These calculated values have been blurred a little, so none is exact

| Crystal | Space group | Case | Method | Remark | Result |
|---|---|---|---|---|---|
| monoclinic HfO₂ | #14 | (Ca_Hf + S_O) complex | approximate DFT-HSE06 | the host may rearrange around Ca_Hf(0) | E_bind (> 0 is attractive) for neutral pair from neutral constituents 3.04 eV |
| baddeleyite (ZrO₂) | - | (Nb_Zr + v_O) complex | approximate DFT-HSE06 | - | E_bind (> 0 is attractive) for Nb_Zr[+1] + v_O[+1] → (Nb_Zr-v_O)[+2] 0.01 eV |
| β-Si₃N₄ | - | (Ge_Si + v_N) complex | approximate DFT-HSE06 | - | E_bind (> 0 is attractive) for Ge_Si[0] + v_N[-1] → (Ge_Si-v_N)[-1] 1.1 eV |
| wurtzite GaN | P63mc | F on N's site next to O on N's site | approximate DFT-HSE06 | - | E_bind (> 0 is attractive) for F_N[0] + O_N[+1] → (F_N-O_N)[+1] 0.09 eV |
| Si | - | (Bi_Si + Fᵢ) complex | approximate DFT-HSE06 | - | E_bind (> 0 is attractive) for Bi_Si[+1] + Fᵢ[+1] → (Bi_Si-Fᵢ)[+2] -0.77 eV |
| rutile GeO₂ | - | (As_Ge + As_Ge) complex | approximate DFT-HSE06 | - | E_bind (> 0 is attractive) for p-type limit, E_F = E_v -0.23 eV |
| α-Al₂O₃ | #167 | (C_Al + Y_Al) complex | approximate DFT-HSE06 | - | E_bind (> 0 is attractive) for neutral pair from neutral constituents 0.54 eV |
| wurtzite AlN | P63mc | vacancy of N next to interstitial H | approximate DFT-HSE06 | the atom fills the vacancy | E_bind (> 0 is attractive) for E_F = E_v + E_g/2 1 eV |
| ordered Hf₀.₅Zr₀.₅O₂ | #7 | (Y_Hf + Y_Hf) complex, ordered alloy | approximate DFT-HSE06 | - | E_bind (> 0 is attractive) for Y_Hf[-1] + Y_Hf[-1] → (Y_Hf-Y_Hf)[-2] -0.25 eV |
| ZnO | - | (F_O + F_O) complex | approximate DFT-HSE06 | - | E_bind (> 0 is attractive) for neutral pair from neutral constituents 0.28 eV |
| zinc-blende AlAs | F-43m | Be on Al's site next to Te on As's site | approximate DFT-HSE06 | - | E_bind (> 0 is attractive) for Be_Al[-1] + Te_As[+1] → (Be_Al-Te_As)[0] 0.72 eV |
| CuAu-I ordered In₀.₅Ga₀.₅As | - | (S_As + Hᵢ) complex, ordered alloy | approximate DFT-HSE06 | - | E_bind (> 0 is attractive) for S_As[+1] + Hᵢ[+1] + 2 e⁻ → (S_As-Hᵢ)[0] 0.46 eV |
| 4H-SiC | - | (N_C + O_C) complex | approximate DFT-HSE06 | - | E_bind (> 0 is attractive) for N_C[+1] + O_C[0] + 2 e⁻ → (N_C-O_C)[-1] 0.5 eV |
| Ge | - | (Si_Ge + Oᵢ) complex | approximate DFT-HSE06 | - | E_bind (> 0 is attractive) for Si_Ge[0] + Oᵢ[0] → (Si_Ge-Oᵢ)[0] 0.57 eV |
| cubic Sc₂O₃ | - | (Si_Sc + v_O) complex | approximate DFT-HSE06 | - | E_bind (> 0 is attractive) for Si_Sc[-1] + v_O[-1] + e⁻ → (Si_Sc-v_O)[-3] 1.75 eV |
| bixbyite In₂O₃ | - | (C_O + Sn_In) complex | approximate DFT-HSE06 | - | E_bind (> 0 is attractive) for C_O[+2] + Sn_In[+1] + e⁻ → (C_O-Sn_In)[+2] -0.11 eV |